Estimates, from a fitted model

Answer: the room-temperature ML-estimated linear thermal expansion coefficient of Mg0.24Fe0.76S is 22.1 10⁻⁶ K⁻¹.
Answer: the room-temperature ML-estimated linear thermal expansion coefficient of NiFeB [I4/mcm] is 12.1 10⁻⁶ K⁻¹.